Approximate values: calculated results with some random noise added.

Estimated binding energy (neutral pair from neutral constituents, positive = bound) for a Cu–Sn defect pair (Cu$_\text{i}$–Sn$_\text{Si}$) in quartz (SiO$_2$) (P3$_2$21, #154) (approximate DFT-HSE06): about 2.0 eV.
In the approximate DFT-HSE06 description of a vacancy–F defect pair (Vac$_\text{La}$–F$_\text{O}$) in hexagonal La$_2$O$_3$ (remark: the host may rearrange around F_O–v_La(0); F_O–v_La can rearrange into a lower defect; a level of F_O(0) may be missing; the host may rearrange around v_La(0)), the binding energy (neutral pair from neutral constituents, positive = bound) is 4.66 eV.
[approximate DFT-HSE06] The binding energy (neutral pair from neutral constituents, positive = bound) for an O–La defect pair (O$_\text{F}$–La$_\text{Ca}$) in Ca1 F2 (Fm$\bar{3}$m, #225) is about 5.7 eV.
Next is a Te–Si defect pair (Te$_\text{As}$–Si$_\text{Al}$) in zinc-blende AlAs (F$\bar{4}$3m, #216), where approximate DFT-HSE06 puts the binding energy (neutral pair from neutral constituents, positive = bound) at 0.62 eV.
The binding energy (neutral pair from neutral constituents, positive = bound) obtained with approximate DFT-HSE06 for a Hf–Hf defect pair (Hf$_\text{Si}$–Hf$_\text{Si}$) in beta-Si$_3$N$_4$ (P6$_3$/m, #176) is 0.0 eV.
We consider a Sb–F defect pair (Sb$_\text{Ge}$–F$_\text{O}$) in rutile GeO$_2$ (P4$_2$/mnm, #136), for which the approximate DFT-HSE06 binding energy (neutral pair from neutral constituents, positive = bound) is -0.18 eV.
With exchange and correlation described by approximate DFT-HSE06, the binding energy (neutral pair from neutral constituents, positive = bound) for Cl on C's site next to Si on C's site in 4H-SiC (P63mc) is -0.31 eV.
Based on approximate DFT-HSE06, the binding energy (neutral pair from neutral constituents, positive = bound) for Ga on Al's site next to Si on Al's site in α-Al2O3 (R-3c) is estimated at about 0.23 eV.
[approximate DFT-HSE06] The binding energy (neutral pair from neutral constituents, positive = bound) for Zr on Si's site next to interstitial H in α-quartz SiO2 (P3221) is 0.44 eV.
Question: For a Hf–Al defect pair (Hf$_\text{La}$–Al$_\text{La}$) in hexagonal La$_2$O$_3$ (remark: a level of Hf_La(0) may be missing), what is the binding energy (neutral pair from neutral constituents, positive = bound) in approximate DFT-HSE06? Answer: about -0.62 eV.
For the binding energy (neutral pair from neutral constituents, positive = bound) of a H–Ge defect pair (H$_\text{i}$–Ge$_\text{Y}$) in cubic Y$_2$O$_3$ (Ia$\bar{3}$, #206), approximate DFT-HSE06 yields 3.3 eV.
